- SnVRbO₅ (Pbcm), T = 300 K: ML-r2SCAN meta-GGA k_L (no isotope scattering) 1.62 W/(m K)
- CsLi₃SiBiSbS₇ (P222₁), temperature: 300: ML-r2SCAN+rVV10 direction-averaged phonon thermal conductivity of the isotopically pure crystal at 300 K from the Boltzmann transport equation with r2SCAN 0.73 W/(m K)
- CdAg₂SiSe₄ (I-4), temperature: 300: ML-r2SCAN meta-GGA direction-averaged phonon thermal conductivity of the isotopically pure crystal at 300 K from the Boltzmann transport equation with r2SCAN 0.39 W/(m K)
- HfZnN₂ (R-3m), temperature: 300: ML-r2SCAN+rVV10 direction-averaged phonon thermal conductivity of the isotopically pure crystal at 300 K from the Boltzmann transport equation with r2SCAN 6.8 W/(m K)
- Ca2B2O5 (P212121), at 300 K: ML-r2SCAN meta-GGA k_L (no isotope scattering) 3.3 W/(m K)
- NiSiB₂O₆ (R-3), T = 300 K: ML-r2SCAN+U k_L (no isotope scattering) 26.5 W/(m K)
- KLa5Ti5O18 (R3), at 300 K: ML-r2SCAN meta-GGA k_L (no isotope scattering) 2.09 W/(m K)
- ZnAl2S4 (P-3m1), at 300 K: ML-r2SCAN meta-GGA k_L (no isotope scattering) 7.8 W/(m K)
- La₂OS₂ (Pnma), T = 300 K: ML-r2SCAN meta-GGA k_L (no isotope scattering) 2.95 W/(m K)
- Cd₂AgTlSe₄ (I-42m), T = 300 K: ML-r2SCAN+rVV10 k_L (no isotope scattering) 1.25 W/(m K)
- InCa₂AgTe₄ (I-4), temperature: 300: ML-r2SCAN meta-GGA direction-averaged phonon thermal conductivity of the isotopically pure crystal at 300 K from the Boltzmann transport equation with r2SCAN 0.73 W/(m K)
- VNiBiO₅ (P-1), T = 300 K: ML-r2SCAN+U k_L (no isotope scattering) 3.8 W/(m K)
- AlLiBr₄ (P-42c), T = 300 K: ML-r2SCAN+rVV10 k_L (no isotope scattering) 0.70 W/(m K)
- GaBe₂AgSe₄ (I-42m): ML-r2SCAN meta-GGA direction-averaged phonon thermal conductivity of the isotopically pure crystal at 300 K from the Boltzmann transport equation with r2SCAN 6.0 W/(m K)
- NaTlSnF6 (Pca21), at 300 K: ML-r2SCAN meta-GGA k_L (no isotope scattering) 0.53 W/(m K)
- Ag₄In₃AlK₈Sb₄As₄ (P-1), T = 300 K: ML-r2SCAN meta-GGA k_L (no isotope scattering) 0.61 W/(m K)
- CsH₃P₂O₆ (P-1), T = 300 K: ML-r2SCAN+U k_L (no isotope scattering) 0.87 W/(m K)
- MnCa₂TeSe₂ (Pnma), T = 300 K: ML-r2SCAN+rVV10 k_L (no isotope scattering) 1.51 W/(m K)
- VBe₃Mg₂K₄O₉ (Cm), T = 300 K: ML-r2SCAN meta-GGA k_L (no isotope scattering) 2.79 W/(m K)
- AgGd₂CsSe₄ (Cmcm), T = 300 K: ML-r2SCAN+rVV10 k_L (no isotope scattering) 1.70 W/(m K)
- SnCaSr (P4/nmm), T = 300 K: ML-r2SCAN meta-GGA k_L (no isotope scattering) 2.30 W/(m K)
- InCd₂AgS₄ (I4/m): ML-r2SCAN meta-GGA direction-averaged phonon thermal conductivity of the isotopically pure crystal at 300 K from the Boltzmann transport equation with r2SCAN 1.14 W/(m K)
- Mg3IrH5 (C2): ML-r2SCAN meta-GGA direction-averaged phonon thermal conductivity of the isotopically pure crystal at 300 K from the Boltzmann transport equation with r2SCAN 3.4 W/(m K)
- Ta2FePtSn2 (Pc), at 300 K: ML-r2SCAN meta-GGA k_L (no isotope scattering) 10.9 W/(m K)